These calculated values have been blurred a little, so none is exact.

For F on O's site next to In on Ga's site in beta-Ga2O3 (C2/m), we find the approximate hybrid DFT (HSE06) binding energy for neutral defects (positive if bound) to be about -0.39 eV.
Entry for BaSe(100) (Fm-3m) on Ba3GeO(010) (Pnma): approximate r2SCAN+rVV10 with HSE06 band edges Ec(BaSe) - Ec(Ba3GeO) = -0.27 eV.
Method: approximate hybrid DFT (HSE06); property: band offset shift (Al0.25Ga0.75N − GaN); structure: As substituting for N at the Al0.25Ga0.75N/GaN(0001) heterointerface (sheet concentration of 2.85×10¹⁴ atoms/cm²); value: -0.21 eV.
For the Te-on-As or Te-on-P substitutional defect at the interface of In0.5Ga0.5As on (001) InP (sheet concentration of 0.72×10¹⁴ atoms/cm²), the approximate DFT (r2SCAN) segregation energy E_seg from the In0.5Ga0.5As interior is about 0.06 eV.
What does approximate DFT (r2SCAN) give for the Gibbs energy of GB segregation of the vanadium impurity in Ir at T = 850 K? about -0.1 eV.
Density functional theory with approximate PBE0 puts the (2-/4-) transition level above the valence band for a phosphorus atom occupying a silicon lattice site next to an oxygen atom occupying a nitrogen lattice site in beta-N4Si3 (remark: some electrons of O_N–P_Si(-4) may be the host's own; O_N–P_Si(-4) may not be converged) at 5.70 eV.
Going by approximate hybrid DFT (HSE06), the binding energy for neutral defects (positive if bound) for Mg on Ga's site next to Mg on Ga's site in zinc-blende GaP (F-43m) should be 0.2 eV.
The predicted Ec(InAs0.8125Sb0.1875) - Ec(In0.3125Ga0.6875As0.625Sb0.375) for the interface of In0.3125Ga0.6875As0.625Sb0.375 with InAs1−xSbx (x = 0.1875), coherently strained to (001)-oriented InAs, using approximate HSE06 + SOC, is about -0.2 eV.
Within the approximate DFT (r2SCAN) approximation, the monovacancy formation energy for migration of the Cr_Ru–V_Ru pair in Ru takes the value 3.2 eV.
The approximate hybrid DFT (HSE06) value of the binding energy for neutral defects (positive if bound) for a vacancy on the nitrogen sublattice next to a lithium atom occupying a gallium lattice site in GaN is 4.4 eV.
Within approximate DFT (r2SCAN), the upper limit on E_mig for 3D diffusion for migration of the Sn_Ga–V_Ga pair in GaN (q = -2) comes to 2.48 eV.
The approximate hybrid DFT (HSE06) result for the (4+/2+) transition level below the conduction band of a nitrogen atom occupying an oxygen lattice site next to a lanthanum atom occupying a hafnium lattice site in ferroelectric orthorhombic HfO2 (remark: La_Hf–N_O(+4) has rearranged away from the named sites; La_Hf–N_O(+4) may not be converged) is 5.01 eV.
If you need the binding energy for neutral defects (positive if bound) for Bi on Ge's site next to P on Ge's site in diamond-cubic Ge (Fd-3m), approximate hybrid DFT (HSE06) gives about 0.81 eV.
The approximate DFT (r2SCAN) prediction for the segregation energy E_seg from the Si0.25Ge0.75 interior of Cu_i at the Ge/Si0.25Ge0.75(001) heterointerface (sheet concentration of 1.59×10¹⁴ atoms/cm²) (remark: another sort of site lies lower; the alloy is an ordered stand-in) is about 0.0 eV.
If approximate r2SCAN (VASP, unrelaxed, k points: 4, spin orbit: False) is used for Sb_Si at the a-Ti0.50Si0.50/Si contact (plane 3, site 1, 4 Si neighbours, sample 17), the resulting ΔΦBn is -0.44 eV.
For migration of the Ca_Y–V_Y pair in rhombohedral FOY (q = -4) (remark: The guest and the vacancy have formal charges of one sign, so they may repel, and be kept together only by the definition), the ΔEm for migration in the (0 0 1) plane expected from approximate DFT (r2SCAN) is 3.65 eV.
